A fitted model's guesses for known or invented materials (not calculations):

* LaYSiSnSe6 (P-1): ML-r2SCAN and r2SCAN+rVV10 clamped-ion dielectric permittivity ε(∞) 7.58
* CaTl₂PbSe₄ (Ama2): ML-r2SCAN r2SCAN electronic dielectric constant 10.0